compound	symmetry	system	theory	result
K2LiAg3P2S8 (1 0 2)	I-42m, #121	from the bulk band edges	ML-r2SCAN	ionization potential 4.82 eV
Mg4VN4	P-1, #2	-	ML-r2SCAN	mean lattice thermal conductivity with one isotope of each element at 300 K by the Boltzmann equation in r2SCAN 9.7 W/(m K)